Values estimated by a neural network for possibly hypothetical materials (not first-principles results).

ML-r2SCAN+rVV10 with HSE06 band edges predicts that R-3c AlF3(01-12) on I-42d CuBS2(101) has a ΔEv (AlF₃ relative to CuBS₂) of -6.83 eV.